RuAsTe in P1 by ML-DFT (r2SCAN) => Debye characteristic temperature 395 K
C10H10AgClN2S2 in C2/c by ML-hybrid DFT (HSE06) => estimated band gap in the presence of spin-orbit coupling 3.21 eV